Machine-learning estimates, not calculations

formula & method & remark & result \\
\hline
Zr-ended Zr$_{2}$SnC(0001)/Ga(010) interface & estimated r2SCAN+rVV10 & this method has passed no lab check, and failed one on pairs that react & reversible work per unit area to separate the interface into two free surfaces 3.56 J/m² \\
CoF$_{2}$(100) covered by LaCd(110) & estimated r2SCAN+rVV10 & this method failed a lab check: work of separation & work per unit area to separate the interface into two free surfaces 2.3 J/m² \\
Al3Sc(111) on TaN(11−20) (ε-TaN structure) & estimated r2SCAN+rVV10 & this method has passed no lab check, and failed one on pairs that react & reversible work per unit area to separate the interface into two free surfaces 2.18 J/m² \\
Pt$_{2}$Si$_{3}$(0001) covered by V$_{5}$Si$_{3}$(101) & estimated r2SCAN+rVV10 & - & work per unit area to separate the interface into two free surfaces 3.89 J/m² \\
Pb(111) covered by Ni$_{3}$Ge(110) & estimated r2SCAN+rVV10 & - & work per unit area to separate the interface into two free surfaces 2.77 J/m² \\
LaZn(110) covered by Ta$_{5}$B$_{6}$(010) & estimated r2SCAN+rVV10 & - & work per unit area to separate the interface into two free surfaces 3.34 J/m² \\
I4/mmm La2BiO2(103) on P63/mmc Na3Sb(10-10) & estimated r2SCAN+rVV10 & this method failed a lab check: work of separation & work per unit area to separate the interface into two free surfaces 0.64 J/m² \\
YMg(110) covered by Al(100) & estimated r2SCAN+rVV10 & - & work per unit area to separate the interface into two free surfaces 2.27 J/m² \\
Ca$_{3}$SnO(100) covered by Mo$_{3}$Si(100) & estimated r2SCAN+rVV10 & this method failed a lab check: work of separation & work per unit area to separate the interface into two free surfaces 1.72 J/m² \\
Fm-3m Co2FeAl(111) on Fd-3m LaRu2(111) & estimated r2SCAN+rVV10 & - & work per unit area to separate the interface into two free surfaces 3.41 J/m² \\
P4/nmm AgLaOS(001) on F-43m ZnS(110) & estimated r2SCAN+rVV10 & - & work per unit area to separate the interface into two free surfaces 0.79 J/m² \\
Ni$_{3}$C(10$\bar{1}$4) covered by Ta$_{3}$Al$_{2}$C(100) & estimated r2SCAN+rVV10 & - & work per unit area to separate the interface into two free surfaces 5.09 J/m² \\